These calculated values have been blurred a little, so none is exact.

If approximate r2SCAN is used for nickel containing dissolved chlorine at 750 kelvin, the resulting GB segregation energy at the energetically preferred site is -1.37 eV.
For N on O's site next to Y on Zr's site in monoclinic ZrO2 (P21/c), we find the approximate HSE06 metastable (-/2-) double acceptor level above the valence band to be 1.2 eV.
For Sc replacing Ga or In at the interface of In0.5Ga0.5P grown on GaAs(001) (1.56 × 10¹⁴ atoms per square centimeter), we find the approximate r2SCAN bulk-to-interface segregation energy ΔE_seg (GaAs bulk reference) to be about -0.40 eV.
For Be in place of Ge or Si at the interface of Si0.5Ge0.5 on Si(111) (1.95×10¹⁴ per cm²) (remark: the alloy is an ordered stand-in), approximate HSE06 gives the partitioning energy (bulk Si0.5Ge0.5 minus bulk Si) as -0.79 eV.
Applied to the oxygen-hydrogen pair (O_i–H_i) in β-silicon nitride (P6_3/m, no. 176) (remark: the host may rearrange around H_i–O_i(-1)), approximate r2SCAN gives the (+/-) transition level above the valence band as about 1.03 eV.
The table lists the approximate HSE06 metastable (+/0) donor level below the conduction band for the hydrogen-hydrogen pair (H_i–H_i) in boron nitride (F-43m, no. 216) as about 4.82 eV.
The value we adopt for the approximate HSE06 migration barrier in the (0 0 1) plane of interstitial ruthenium (Ru_i) diffusion in bulk 2H-tungsten diselenide (q=0, unpaired electrons: 2) is 0.7 eV.
